Mg (space group I41/amd), dilute Sn solute by ML-DFT-r2SCAN -> solution energy relative to the elemental solute -0.4 eV
bcc molybdenum, Al in dilute solid solution by ML-DFT-r2SCAN -> solution energy relative to the elemental solute -0.7 eV